Estimated by a model fitted to DFT

diamond, Bi_C-V_C pair by estimated HSE06 => binding energy of the +1 complex 8.95 eV
wurtzite GaN [P63mc], Hf atom occupying a Ga site beside Fe at a Ga site by surrogate HSE06 => charge-neutral pair binding energy 1.14 eV
rutile SnO2, nearest-neighbor pair of silicon in place of one tin atom and copper in place of one tin atom by ML-estimated HSE06 => fixed-charge binding energy (q = +2) 0.51 eV
4H-SiC [P63mc], S occupying one C site paired with substitutional F on the C site at nearest-neighbour distance by ML-HSE06 => binding energy for F_C(+1) + S_C(0) → F_C–S_C(+1) 1.61 eV
zinc-blende GaAs, Re occupying one Ga site paired with Hf at a site normally held by Ga at nearest-neighbour distance by ML-HSE06 => stabilization energy of the pair in Hf_Ga(+1) + Re_Ga(+1) → Hf_Ga–Re_Ga(+2) -0.12 eV
monoclinic HfO2 [P21/c], Ca at a Hf site paired with a Ni_i interstitial by estimated HSE06 => binding energy of the pair in charge state +1 2.15 eV
Si-I, Co_i defect paired with the Cl interstitial at nearest-neighbour distance by ML-estimated HSE06 => binding energy (Fermi level at the valence band's top) 0.01 eV
α-Al2O3, nearest-neighbor pair of P at an O site and N in place of one O atom by estimated HSE06 => reaction energy gain for N_O(0) + P_O(+1) → N_O–P_O(+1) 2.09 eV
monoclinic ZrO2, K on Zr's site next to interstitial Fe by surrogate HSE06 => charge-conserving binding energy for K_Zr(-3) + Fe_i(+3) → K_Zr–Fe_i(0) 2.6 eV
quartz-type GeO2, substitutional barium on the germanium sublattice next to iron on the germanium site by surrogate HSE06 => binding energy for all-neutral constituents 1.39 eV
β-Si3N4, Sb_Si-Na_i complex by ML-predicted HSE06 => binding energy (Fermi level at mid-gap) -0.16 eV
zinc-blende InP, Fe_i defect next to Zn at a site normally held by In by estimated HSE06 => energy released by the reaction Zn_In(-1) + Fe_i(+2) → Zn_In–Fe_i(+1) 0.96 eV
bulk 2H-WSe2, first-neighbour pair formed by the Si_W substitutional defect and one N atom in place of a host Se atom by ML-estimated HSE06 => energy gain upon N_Se(-1) + Si_W(-2) → N_Se–Si_W(-3) -0.86 eV
bixbyite In2O3 [Ia-3], C_In-S_O pair by ML-HSE06 => stabilization energy of the pair in C_In(+1) + S_O(+6) → C_In–S_O(+7) 0.98 eV
alpha-quartz SiO2, one K atom in an interstitial position in the first coordination shell of interstitial F by surrogate HSE06 => binding energy, neutral complex from neutral partners 6.95 eV
wurtzite BeO, C_O-Ta_Be pair by estimated HSE06 => binding energy (attraction positive) for C_O(-2) + Ta_Be(+1) → C_O–Ta_Be(-1) 3.02 eV
tetragonal SrTiO3, Sb occupying one Sr site and Ga at a site normally held by Ti side by side by ML-predicted HSE06 => binding energy with pair and constituents neutral 2.99 eV
cubic AlAs, Li_i interstitial beside a C_Al substitution by ML-predicted HSE06 => binding energy of the pair in charge state +2 -0.26 eV
wurtzite AlN, Fe_Al-Ti_Al complex by surrogate HSE06 => binding energy (positive if they attract) (Fe_Al(-1) + Ti_Al(-1) → Fe_Al–Ti_Al(-2)) -0.17 eV
β-Ga2O3, nearest-neighbour configuration of Zn on the Ga sublattice and substitutional Ge on the Ga site by ML-predicted HSE06 => binding energy of the 0 complex 0.52 eV
zinc-blende GaP [F-43m], C substituting for P adjacent to interstitial Cr by ML-predicted HSE06 => association energy for C_P(-1) + Cr_i(+2) → C_P–Cr_i(+1) 1.19 eV
germanium, first-neighbour pair formed by Ti substituting for Ge and an interstitial Ni atom by ML-HSE06 => binding energy, neutral complex from neutral partners 0.19 eV
bulk 2H-WS2, As_S substitution next to silicon in place of one sulfur atom by ML-predicted HSE06 => energy gain upon As_S(-1) + Si_S(-1) → As_S–Si_S(-2) -0.19 eV
HfZrO4 [Pc], Mg_Zr-N_i pair, an ordered alloy by ML-predicted HSE06 => binding energy of the pair in charge state -3 -0.14 eV